crystal  symmetry  theory  crystal density [g/cm³]
Lu2RhRu  Fm-3m, No. 225  ML-r2SCAN  12.5
Co2In10La  Cmcm, No. 63  ML-r2SCAN  8.02
CsRh  P213, No. 198  ML-r2SCAN  5.29
La4AlTeSe2  P3m1  ML-r2SCAN+rVV10  5.88
LuO8P2Y  I-4m2, No. 119  ML-r2SCAN  5.29
CsInTh2O6  P21/m  ML-HSE06  7.24
Co10NiP4  R-3m, No. 166  ML-r2SCAN  7.86
CuO6V3  R3, No. 146  ML-r2SCAN  5.17